Estimated by a model fitted to DFT

HfO2 (Pca21), nearest-neighbor pair of a H_i interstitial and a Ni_Hf substitution | ML-predicted HSE06 | fixed-charge binding energy (q = -4) 0.11 eV
3C-SiC, complex of niobium replacing a silicon atom and tantalum at a carbon site | surrogate HSE06 (remark: shallow levels aren't counted) | E_C − ε(+1/0) 0.09 eV